A Nb-for-Ti substitution in Ga4TiO8 (C2/m) was studied in ML-r2SCAN with HSE06 band edges (remark: further charges may be stable), where its donor level (+/0) above E_v equals 3.48 eV.

Nd4CuSi2Ag (R3m) was studied in ML-DFT (r2SCAN), where its rigidity modulus equals 25.9 GPa.